La4BiTe3 (space group R-3m) by ML-r2SCAN+rVV10 -> estimated electronic band gap 0.00 eV
LaAs2 (space group Cmce) by ML-r2SCAN+rVV10 -> estimated electronic band gap 0.00 eV
Al4As2Hf3Os3Ra6 (space group No. 187) by ML-DFT (r2SCAN) -> estimated electronic band gap 0.00 eV
Fe2Rh5V10Zn3 (space group No. 123) by ML-DFT (r2SCAN) -> estimated electronic band gap 0.00 eV
Hf2NiCu3 (space group P63/mmc) by ML-DFT (r2SCAN) -> estimated electronic band gap 0.00 eV
NiSc3Te2 (space group No. 164) by ML-DFT (r2SCAN) -> estimated electronic band gap 0.00 eV
NiPt2Rh5Ru2Sb2 (space group No. 156) by ML-DFT (r2SCAN) -> estimated electronic band gap 0.00 eV
AgCl6Cs3Tl2 (space group No. 30) by ML-r2SCAN+rVV10 -> estimated electronic band gap 3.20 eV